Estimates for ideal, clean interfaces

{"formula": "Na(110) [Im-3m]/TlBiTe2(10-14) [R-3m] interface", "xc": "estimated r²SCAN+rVV10", "remark": "this method failed a lab check: work of separation", "work of separation per unit area [J/m²]": 0.91}
{"formula": "Sm(0001) [P6_3/mmc]/NbC(100) [Fm-3m] interface", "xc": "estimated r²SCAN+rVV10", "work of separation per unit area [J/m²]": 2.65}
{"formula": "YGa2(11-20) [P6/mmm]/SrMg(100) [Pm-3m] interface", "xc": "estimated r²SCAN+rVV10", "work of separation per unit area [J/m²]": 2.03}
{"formula": "andalusite-structured Al2SiO5(101) covered by Zn(0001)", "xc": "estimated r²SCAN+rVV10", "remark": "this method failed a lab check: a work of adhesion's change between two substrates", "interface separation energy [J/m²]": 0.34}
{"formula": "CoB(110) [Pnma]/ZnAl2O4(100) [Fd-3m] interface", "xc": "estimated r²SCAN+rVV10", "remark": "this method failed a lab check: work of separation", "work of separation per unit area [J/m²]": 2.88}
{"formula": "P63/mmc SrAgP(0001) on Pc Ag2ZnSiS4(010)", "xc": "estimated r²SCAN+rVV10", "work of separation per unit area [J/m²]": 0.81}
{"formula": "Sr2Ta2O7(010) [Cmcm]/Co3O4(110) [Fd-3m] interface", "xc": "estimated r²SCAN+rVV10", "work of separation per unit area [J/m²]": 1.32}
{"formula": "Nb3Pt(100) [Pm-3n]/NbPd3(001) [I4/mmm] interface", "xc": "estimated r²SCAN+rVV10", "work of separation per unit area [J/m²]": 4.73}